| compound | functional | remark | result |
|---|---|---|---|
| a-GeSbSeS (atomic ratio Ge:Sb:Se:S = 42:23:5:30) | ML-HSE | a learned potential made the glass | predicted band gap excluding tail states 1.5 eV |
| amorphous As32Ge4Se40Te24 | ML-HSE | a learned potential made the glass | predicted band gap excluding tail states 1.8 eV |
| a-Si–Ta–La–O (13.9 at.% Si, 13.9 at.% Ta, 3.8 at.% La and 68.4 at.% O) | ML-r²SCAN | a learned potential made the glass | predicted electronic gap counting tail states 3.9 eV |
| amorphous Si49Mg38Sc13 oxide | ML-r²SCAN | a learned potential made the glass | predicted electronic gap counting tail states 4.3 eV |
| a-SbTe (atomic ratio Sb:Te = 48:52) | ML-HSE | a learned potential made the glass | predicted band gap excluding tail states 1.2 eV |
| a-SbTeS (atomic ratio Sb:Te:S = 9:52:39) | ML-HSE | a learned potential made the glass | predicted band gap excluding tail states 1.3 eV |
| amorphous Ta53Si34Al9Ti4 oxide | ML-HSE | a learned potential made the glass | predicted electronic gap counting tail states 4.8 eV |
| a-Al–La–Si–O (30.4 at.% Al, 6.3 at.% La, 2.8 at.% Si and 60.6 at.% O) | ML-r²SCAN | a learned potential made the glass | predicted electronic gap counting tail states 4.2 eV |